At the ML-HSE06 hybrid DFT level, Ga3Au5O12 in #146 shows a predicted bandgap of 2.85 eV.
At the ML-r2SCAN meta-GGA level, TaMn3Ni12(411) in #229 shows a vacuum work function of 4.59 eV.
At the ML-r²SCAN+rVV10 level, the (001) surface of CdSiNi2Ag2Te11Se3 in P21/m shows a surface energy of 0.27 J/m².
According to ML-r2SCAN meta-GGA, CaAl2C2 in #164 has an electronic part of the relative permittivity (ε_el) of 7.89.
According to ML-r²SCAN+rVV10, LiAgSe2(021) in #47 has a vacuum work function of 5.20 eV.
At the ML-r²SCAN with HSE06 band edges level, As substituting for Se in SnPtSe in #4 (optimal growth conditions for forming the defect) (remark: further charges may be stable) shows a formation energy for E_F in the middle of the band gap of 0.60 eV.
At the ML-HSE06+D3 level, SrGa2Bi2 in #166 shows an E_f of -0.42 eV per atom.
At the ML-r²SCAN with HSE06 band edges level, Mg substituting for Dy in Dy2OS2 in #14 (optimal growth conditions for forming the defect) (remark: further charges may be stable) shows a formation energy for E_F in the middle of the band gap of 0.39 eV.
According to ML-r²SCAN with HSE06 band edges, ZrGa on an O-terminated diamond(110) substrate (remark: this method failed a lab check) has an electron injection barrier of 3.39 eV.
At the ML-HSEsol level, Ga3CoP4 in #31 shows a predicted bandgap of 0.74 eV.
At the ML-HSE06 + spin-orbit coupling level, the junction between HgCdTe (43.75% Hg) and CdTe, pseudomorphic on GaAs0.125Sb0.875(110) (remark: this method failed a lab check) shows a VBO (first layer relative to the second layer) of 0.25 eV.
At the ML-HSE06 hybrid DFT level, RaCd2V2O8 in #142 shows a predicted bandgap of 4.58 eV.
At the ML-r2SCAN meta-GGA level, Ti3Cu2MoB4 in #38 shows an E_f of -0.65 eV per atom.
According to ML-HSE06 hybrid DFT, thallium bismuth telluride (TlBiTe2) in #166 has an electronic part of the relative permittivity (ε_el) of 23.2.
At the ML-r²SCAN+rVV10 level, amorphous La36Al32Si32 oxide (remark: a learned potential made the glass) shows a formation energy per atom (E_form) of -3.38 eV per atom.
According to ML-r²SCAN+rVV10, a (010) slab of potassium tetrasilicate (K2Si4O9) in #2 has a valence band maximum below the vacuum level of 5.35 eV.
At the ML-r2SCAN meta-GGA level, the (100) surface of Mg2IrSi2 in P4/mbm shows a surface energy of 1.35 J/m².
At the ML-HSE06, on the structure from r²SCAN+U level, CaNiSiO4 in #62 shows an electronic part of the relative permittivity (ε_el) of 3.11.
At the ML-HSE06 hybrid DFT level, amorphous As41Si8Se35S16 (remark: a learned potential made the glass) shows a predicted energy gap excluding band tails of 2.35 eV.
According to ML-r²SCAN+rVV10, La13Bi6Te3S4 in #129 has a plasma energy of 2.73 eV.
According to ML-RPBE, Nb2CrO3(100) in #123 has an energy of nitrogen adsorption with the revised Perdew–Burke–Ernzerhof (RPBE) functional of -1.53 eV.
At the ML-r²SCAN+rVV10 level, Ga(010) on Ti-ended Ti2SnC(0001) (211 MAX structure) (remark: this method failed a lab check) shows a work of separation of 3.69 J/m².
According to ML-r2SCAN meta-GGA, K2ZrTe3O12 in #81 has a m_e* of 0.56 mₑ.
At the ML-r²SCAN+rVV10 with HSE06 band edges level, Pm-3m ZrIr3(110) on R-3c LaAlO3(0001) (remark: this method failed a lab check) shows an electron injection barrier of 1.56 eV.
According to ML-HSE06 + spin-orbit coupling, the junction between GeSn (3.125% Sn) and AlAsP (6.25% P), pseudomorphic on Si0.75Ge0.25(001) (remark: this method failed a lab check) has a CBO (second layer relative to the first layer) of -0.21 eV.
According to ML-HSE06 + spin-orbit coupling, the junction between AlAsP (12.5% P) and Al0.3125Ga0.6875As0.1875P0.8125, pseudomorphic on GaAs(001) (remark: this method failed a lab check) has a VBO (first layer relative to the second layer) of -0.21 eV.
According to ML-r²SCAN+rVV10, In2O3(0001) (corundum type) with a W(110) overlayer (remark: this method failed a lab check) has a work of separation of 2.02 J/m².
According to ML-r²SCAN+rVV10, amorphous Si0.8Mg0.2O1.332N0.312 (remark: a learned potential made the glass) has a volumetric mass density of 2.59 g/cm3.
At the ML-HSE06 hybrid DFT level, Cl substituting for S in SrY2S4 in #62 (remark: further charges may be stable) shows a (+1/0) donor level above the valence band of 2.67 eV.
At the ML-r²SCAN with HSE06's shift level, amorphous Ge42Sb13Te25Se20 (remark: a learned potential made the glass; this method failed a lab check) shows a predicted optical band gap (Tauc) of 0.47 eV.
According to ML-r²SCAN+rVV10, Gd(C2S4)Cl·3H2O in #14 has a m_e* of 14.5 mₑ.
At the ML-r2SCAN meta-GGA level, ThZr5N5 in #123 shows a shear modulus of 109 GPa.